Output of a DFT surrogate for materials that may not exist (not first-principles results).

With ML-r2SCAN, we obtain for SrYZrN3 (Pmmn) an estimated band gap of 1.2 eV.

With an ML model of a learned potential, we obtain for a-Se70As16Ge14 a density of 4.0 g/cm³.

Calculations on TiCaSnO4 (Imma) with ML-r2SCAN+U (remark: without LO-TO splitting) yield a highest zone-center phonon frequency of 670 cm⁻¹.

With ML-r2SCAN+rVV10 with HSE06 band edges, we obtain for an O dopant on a Sn site (OSn) in Mg2SnSiAs4 (I-4) (under the most favorable growth conditions for the defect) (remark: further charges may be stable) a formation energy with Fermi level in mid gap of 3.5 eV.